Estimated by a model fitted to DFT

ML-r²SCAN+rVV10 predicts that a fluorite-type PtIn2(111)/tetragonal BaS3(101) stack (remark: this method failed a lab check: work of separation) has a work of separation of 0.8 J/m².